Properties predicted by machine learning for materials that may not exist.

We ran ML-r²SCAN on C7H9CuIO (C2/c) and found that its r2SCAN Eg w/o SOC is 1.93 eV.
When Bi3BaO4SeBr (P4/nmm) is calculated with ML-r²SCAN, the r2SCAN Eg w/o SOC is 1.00 eV.
We ran ML-r²SCAN on C18H48Ge4Sn (R3) and found that its r2SCAN Eg w/o SOC is 4.49 eV.
When Ca4Bi2O9 (P21/c) is calculated with ML-r²SCAN, the r2SCAN Eg w/o SOC is 1.70 eV.
When PdCs2Cl2F4 (I4/mmm) is calculated with ML-r²SCAN, the r2SCAN Eg w/o SOC is 1.77 eV.
When indium oxyiodide (Pmmn) is calculated with ML-r²SCAN, the r2SCAN Eg w/o SOC is 1.87 eV.
When Zr2BeSrN4 (Cmcm) is calculated with ML-r²SCAN, the r2SCAN Eg w/o SOC is 0.93 eV.
We ran ML-r²SCAN on Tl4Te2O9 (I-4) and found that its r2SCAN Eg w/o SOC is 2.67 eV.
We ran ML-r²SCAN on Rb3Ge2Cl7 (I4/mmm) and found that its r2SCAN Eg w/o SOC is 1.41 eV.
We ran ML-r²SCAN on Ba2MgSe3 (Pnma) and found that its r2SCAN Eg w/o SOC is 2.44 eV.
We ran ML-r²SCAN on CoHg3O4 (P1) and found that its r2SCAN Eg w/o SOC is 0.70 eV.
We ran ML-r²SCAN on Ti2O7S (Pmn21) and found that its r2SCAN Eg w/o SOC is 2.81 eV.